According to ML-r2SCANh, HfSnCa2Sb4 (Pc) has a static relative permittivity of 20.5.

At the ML-r2SCAN+U, with HSE06's ε∞ level, iron(II) selenate (Pnma) shows a static relative permittivity of 8.4.

According to ML-HSE06 hybrid DFT, SnO5S (Pnma) has a static relative permittivity of 7.7.

According to ML-r2SCAN+U and HSE06, NiMgGeO4 (Imma) has a static relative permittivity of 8.3.

At the ML-r2SCAN and r2SCAN+rVV10 level, HgGa2Se4 (R-3m) shows a static relative permittivity of 12.2.

According to ML-r2SCAN+rVV10, KCO2N5 (Cc) has a static relative permittivity of 4.38.

At the ML-r2SCAN+U, with HSE06's ε∞ level, CaBa2C6O6N6 (R-3) shows a static relative permittivity of 7.9.

At the ML-r2SCAN and r2SCAN+rVV10 level, CuBiS2 (Pnma) shows a static relative permittivity of 24.4.

At the ML-r2SCAN and r2SCAN+rVV10 level, NdLaSe3 (Pnma) shows a static relative permittivity of 19.6.

At the ML-r2SCAN meta-GGA level, C2H5Cd2N5O8S2 (P-1) shows a static relative permittivity of 5.91.

At the ML-r2SCAN meta-GGA level, TaMg2RbN3H (Amm2) shows a static relative permittivity of 13.8.

According to ML-r2SCAN+U and HSE06, TiYNa2Ba2O9 (P1) has a static relative permittivity of 16.2.

According to ML-r2SCAN meta-GGA, Be2ZnSrF8 (C2/m) has a static relative permittivity of 6.9.

At the ML-r2SCAN+rVV10 level, MgAg2SiS4 (I-42m) shows a static relative permittivity of 7.6.

At the ML-r2SCANh level, AlIn2P3 (P3m1) shows a static relative permittivity of 10.8.

At the ML-r2SCAN and HSE06 level, RuAgF6 (R-3) shows a static relative permittivity of 6.03.

According to ML-r2SCAN and HSE06, RuBiInLaO6 (C2/m) has a static relative permittivity of 29.8.

At the ML-r2SCAN+U and HSE06 level, Cu6TiGeO16 (Pnma) shows a static relative permittivity of 14.6.

According to ML-r2SCAN and r2SCAN+rVV10, C8H8BrNO2 (P21) has a static relative permittivity of 3.99.

At the ML-r2SCAN+U and HSE06 level, CrNbMg2BaO8 (Cc) shows a static relative permittivity of 19.3.

According to ML-r2SCAN+U+rVV10 and HSE06, Co5YO12 (P-1) has a static relative permittivity of 12.9.

At the ML-r2SCAN meta-GGA level, MgY2O4 (P2_1/c) shows a static relative permittivity of 18.8.

According to ML-r2SCAN and r2SCAN+rVV10, BeAgP2Se6 (P-31c) has a static relative permittivity of 11.4.

At the ML-r2SCAN meta-GGA level, ScTlS2 (R3m) shows a static relative permittivity of 36.5.

According to ML-HSE06 hybrid DFT, NbLiN2 (Pnma) has a static relative permittivity of 46.9.

According to ML-r2SCAN meta-GGA, ScAlTeO6 (P-31c) has a static relative permittivity of 13.3.

At the ML-HSEsol level, Al3Ga5P8 (P-4) shows a static relative permittivity of 10.2.

At the ML-r2SCANh level, BiGaBe4N4 (P1) shows a static relative permittivity of 14.2.

According to ML-r2SCAN+U and HSE06, SrCrW2O8 (P-1) has a static relative permittivity of 12.7.

At the ML-r2SCAN meta-GGA level, AlNaGeO4 (I-4) shows a static relative permittivity of 5.51.

At the ML-r2SCAN meta-GGA level, CuPbAsO4 (P-1) shows a static relative permittivity of 12.3.

At the ML-r2SCAN and HSE06 level, scheelite-type lithium ytterbium fluoride shows a static relative permittivity of 8.1.